Ta4CoC2 [Cmcm] | ML-r2SCAN meta-GGA | density of states at the Fermi energy 0.45 per eV per atom
PbGeO [C2/m] | ML-r²SCAN+rVV10 | density of states at the Fermi energy 0.14 per eV per atom